- YTe on Si(110): ML-r²SCAN with HSE06 band edges (remark: this method failed a lab check) Schottky barrier to the conduction band 0.52 eV
- interface between Hf2Au and InGaAs2(110): ML-r²SCAN with HSE06 band edges (remark: this method failed a lab check) Schottky barrier to the conduction band -0.20 eV
- interface between WB and Si(001), with segregated Se: ML-r²SCAN with HSE06 band edges (remark: this method failed a lab check) Schottky barrier to the conduction band 0.41 eV
- interface between LaPd3 and Ga2AsP(110): ML-r²SCAN with HSE06 band edges (remark: this method failed a lab check) Schottky barrier to the conduction band 1.16 eV
- ScSi on O-terminated diamond(110): ML-r²SCAN with HSE06 band edges (remark: this method failed a lab check) Schottky barrier to the conduction band 2.85 eV
- interface between TiS and SiGe(001): ML-r²SCAN with HSE06 band edges (remark: this method failed a lab check) Schottky barrier to the conduction band 0.68 eV
- interface between Ni5Ga3 and Si(001), with segregated Mg: ML-r²SCAN with HSE06 band edges (remark: this method failed a lab check) Schottky barrier to the conduction band 0.48 eV
- interface between AgZn and InGaAs2(001): ML-r²SCAN with HSE06 band edges (remark: this method failed a lab check) Schottky barrier to the conduction band 0.04 eV
- interface between YTe and In2AsP(001): ML-r²SCAN with HSE06 band edges (remark: this method failed a lab check) Schottky barrier to the conduction band -0.25 eV
- interface between ZrMo2 and Ga2AsSb(110): ML-r²SCAN with HSE06 band edges (remark: this method failed a lab check) Schottky barrier to the conduction band 0.06 eV
- interface between TaIr3 and AlN(000-1): ML-r²SCAN with HSE06 band edges (remark: this method failed a lab check) Schottky barrier to the conduction band 2.40 eV
- interface between Zr5Ge3 and Si(111): ML-r²SCAN with HSE06 band edges (remark: this method failed a lab check) Schottky barrier to the conduction band 0.35 eV